nickel germanide (Ni$_2$Ge$_3$) (space group R$\bar{3}$c, No. 167) was studied in ML-r2SCAN meta-GGA, where its interband imaginary permittivity ε″ at 3 eV equals 17.7. Cd$_2$Sn$_5$As$_8$Se (space group I$\bar{4}$2d, No. 122) was studied in ML-r2SCAN+rVV10, where its interband imaginary permittivity ε″ at 3 eV equals 12.3. neodymium silver germanide (Nd$_2$AgGe$_2$) (space group C2/m, No. 12) was studied in ML-r2SCAN meta-GGA, where its interband imaginary permittivity ε″ at 3 eV equals 14.3. YMgPt2Zn2 (space group P-3m1) was studied in ML-r2SCAN meta-GGA, where its interband imaginary permittivity ε″ at 3 eV equals 9.1. Within ML-r2SCAN meta-GGA, Ca2Au9Sc3 (space group C222) is found to have an interband imaginary permittivity ε″ at 3 eV of 9.1. Within ML-r2SCAN meta-GGA, Nb$_2$Pt$_3$ intermetallic (space group Immm, No. 71) is found to have an interband imaginary permittivity ε″ at 3 eV of 22.2. Within ML-r2SCAN meta-GGA, Al$_{19}$CuNi$_3$Ru intermetallic (space group P6$_4$22, No. 181) is found to have an interband imaginary permittivity ε″ at 3 eV of 21.2. Within ML-r2SCAN meta-GGA, Zr$_2$RuGa$_2$ intermetallic (space group P4/mbm, No. 127) is found to have an interband imaginary permittivity ε″ at 3 eV of 17.3. Within ML-r2SCAN+rVV10, aluminum telluride (Al$_3$Te) (space group Pmmn, No. 59) is found to have an interband imaginary permittivity ε″ at 3 eV of 14.7. I$_8$P (space group I4/mmm, No. 139) was studied in ML-r2SCAN meta-GGA, where its interband imaginary permittivity ε″ at 3 eV equals 2.78. Within ML-r2SCAN meta-GGA, manganese ruthenium iridium silicide (MnRuIrSi) (space group F$\bar{4}$3m, No. 216) is found to have an interband imaginary permittivity ε″ at 3 eV of 20.4. In$_6$VMo intermetallic (space group I4/mmm, No. 139) was studied in ML-r2SCAN meta-GGA, where its interband imaginary permittivity ε″ at 3 eV equals 23.3. Within ML-r2SCAN meta-GGA, IrVMn$_2$ intermetallic (space group P4/mmm, No. 123) is found to have an interband imaginary permittivity ε″ at 3 eV of 21.2. HoGa$_5$ intermetallic (space group I4/mcm, No. 140) was studied in ML-r2SCAN meta-GGA, where its interband imaginary permittivity ε″ at 3 eV equals 21.5. Within ML-r2SCAN+rVV10, lanthanum nitride (La$_6$N$_5$) (space group C2/m, No. 12) is found to have an interband imaginary permittivity ε″ at 3 eV of 5.51. Within ML-r2SCAN meta-GGA, NiSiIrPt (space group P4mm, No. 99) is found to have an interband imaginary permittivity ε″ at 3 eV of 14.1. BaCa$_6$Mg$_6$ intermetallic (space group R3m, No. 160) was studied in ML-r2SCAN meta-GGA, where its interband imaginary permittivity ε″ at 3 eV equals 3.56. Sr2Ga3Si4 (space group C2/m) was studied in ML-r2SCAN meta-GGA, where its interband imaginary permittivity ε″ at 3 eV equals 20.0. Within ML-r2SCAN meta-GGA, Y$_6$Sr$_2$RhAu intermetallic (space group P6$_3$/mmc, No. 194) is found to have an interband imaginary permittivity ε″ at 3 eV of 7.35. terbium scandium arsenide (TbSc$_3$As$_4$) (space group Pm, No. 6) was studied in ML-r2SCAN meta-GGA, where its interband imaginary permittivity ε″ at 3 eV equals 12.0. Within ML-r2SCAN meta-GGA, VMnAl2 (space group P4mm) is found to have an interband imaginary permittivity ε″ at 3 eV of 21.8. Within ML-r2SCAN meta-GGA, MgAu2In2 (space group Pmmn) is found to have an interband imaginary permittivity ε″ at 3 eV of 11.3. Within ML-r2SCAN meta-GGA, SrCoY$_2$Rh intermetallic (space group P4/mmm, No. 123) is found to have an interband imaginary permittivity ε″ at 3 eV of 10.6. Y$_2$Pt$_2$In intermetallic (space group P4/mbm, No. 127) was studied in ML-r2SCAN meta-GGA, where its interband imaginary permittivity ε″ at 3 eV equals 12.5. MgIn$_5$Sn$_4$ intermetallic (space group P4/mmm, No. 123) was studied in ML-r2SCAN meta-GGA, where its interband imaginary permittivity ε″ at 3 eV equals 5.76. Ti$_6$SnSb$_3$P$_2$ (space group C2/m, No. 12) was studied in ML-r2SCAN meta-GGA, where its interband imaginary permittivity ε″ at 3 eV equals 15.6. Within ML-r2SCAN meta-GGA, In$_2$GaSc intermetallic (space group P$\bar{6}$m2, No. 187) is found to have an interband imaginary permittivity ε″ at 3 eV of 14.7. Within ML-r2SCAN meta-GGA, La$_3$Zr$_6$Al$_4$In$_9$Mo$_2$ (space group P6/mmm, No. 191) is found to have an interband imaginary permittivity ε″ at 3 eV of 15.3. Co2Ni3Rh2 (space group C2/m) was studied in ML-r2SCAN meta-GGA, where its interband imaginary permittivity ε″ at 3 eV equals 15.4. Within ML-r2SCAN meta-GGA, barium strontium boride (Ba$_2$SrB$_{18}$) (space group P4/ncc, No. 130) is found to have an interband imaginary permittivity ε″ at 3 eV of 6.03. Within ML-r2SCAN+rVV10, Y$_4$GePSe$_2$ (space group P2/m, No. 10) is found to have an interband imaginary permittivity ε″ at 3 eV of 7.42. Within ML-r2SCAN meta-GGA, La$_2$TmRu$_2$ intermetallic (space group Pca2$_1$, No. 29) is found to have an interband imaginary permittivity ε″ at 3 eV of 18.2.